Crystal & Functional & Remark & Result \\
\hline
Al0.3125Ga0.6875Sb/In0.1875Al0.8125As0.75Sb0.25, (110) orientation, at the in-plane lattice constant of In0.0625Al0.9375As & ML-HSE06 with spin–orbit coupling & this method failed a lab check & hole barrier from the first layer into the second 0.96 eV \\
AuSi3 deposited on a-HfO2 & ML-r2SCAN meta-GGA & a learned potential made the glass; this method failed a lab check & effective work function 3.76 eV \\